A fitted model's guesses (not first-principles results).

We ran ML-DFT-r2SCAN on Y2Zr3N6 [C2/m, monoclinic] (remark: without LO-TO splitting) and found that its top zone-centre optical mode is 672 1/cm.
When the Ba0.5Pb0.5TiO3/KNbO3 heterojunction, (001) orientation, at the in-plane lattice constant of YInO3 is calculated with an ML model of a dielectric-dependent hybrid+SOC (remark: this method failed a lab check), the conduction band offset of the second layer with respect to the first layer is -0.38 eV.